Surrogate-model predictions

Calculations on the tetragonal Ta₂B(001)/bcc Li(111) interface with surrogate r2SCAN+rVV10 yield an ideal work of separation of 2.31 J/m².
With surrogate r2SCAN+rVV10, we obtain for Fm-3m Pt(100) on Pnma Pd3B(001) an ideal work of separation of 3.61 J/m².
With surrogate r2SCAN+rVV10, we obtain for the cubic Laves phase HfMo₂(110)/orthorhombic YGe₃(010) interface an ideal work of separation of 4.35 J/m².
Calculations on the B20 PdGa(111)/cubic Mo₃Ge(100) interface with surrogate r2SCAN+rVV10 yield an ideal work of separation of 3.74 J/m².
With surrogate r2SCAN+rVV10, we obtain for Pm-3m ScAl3(111) on Fm-3m Ag(111) an ideal work of separation of 2.32 J/m².
With surrogate r2SCAN+rVV10, we obtain for Fm-3m TbN(100) on I4/mmm BaO2(001) an ideal work of separation of 1.22 J/m².
With surrogate r2SCAN+rVV10, we obtain for the hexagonal Zr₅Al₃C(10-10)/cubic BAs(110) interface (remark: this method failed a lab check: work of separation) an ideal work of separation of 3.11 J/m².
Calculations on the fcc Co(110)/hexagonal AlN(11-20) interface with surrogate r2SCAN+rVV10 (remark: this method failed a lab check: work of separation) yield an ideal work of separation of 2.24 J/m².
Calculations on the delafossite PtCoO₂(0001)/rhombohedral RbSmS₂(10-11) interface with surrogate r2SCAN+rVV10 (remark: this method failed a lab check: work of separation) yield an ideal work of separation of 1.97 J/m².
With surrogate r2SCAN+rVV10, we obtain for the tetragonal AlInP₂(100) [zincblende (110)]/rhombohedral Y₆WO₁₂(11-20) interface an ideal work of separation of 1.24 J/m².
With surrogate r2SCAN+rVV10, we obtain for the interface between Pt₃Sn(111) and La-terminated X1 oxyorthosilicate-type La₂SiO₅(010) (remark: this method failed a lab check: a work of adhesion's change between two substrates) an ideal work of separation of 0.98 J/m².
Calculations on the orthorhombic PtSi(100)/β-Mo₂N(001) interface with surrogate r2SCAN+rVV10 yield an ideal work of separation of 3.21 J/m².